Estimates, from a fitted model

For each compound: ML-estimated Young's modulus [GPa]; ML-estimated Debye temperature Θ_D [K]; ML-estimated highest optical phonon frequency [cm⁻¹]; ML-estimated energy of formation [eV/atom]
BaTl2O4 | 90 248 564 -1.5
Sn8Rh2Se5S6 | 62 227 307 -0.53
Y2Zr3 | 76 252 189 -0.09
La6O12Te3W2 | 100 283 711 -3.0
Ba2DyTaO6 | 210 422 818 -3.5
Ni5Al1.5Ge1.5 | 190 374 370 -0.47
Zr0.9Bi0.1O1.926 | 190 482 750 -3.5
Zr1.5Hf1.5Ge | 180 290 234 -0.65